Machine-learning estimates, not calculations

{"formula": "Al (100)/Bi₂O₂S (011) junction", "xc": "surrogate r2SCAN+rVV10", "remark": "this method failed a lab check: work of separation", "work of separation [J m⁻²]": 1.07}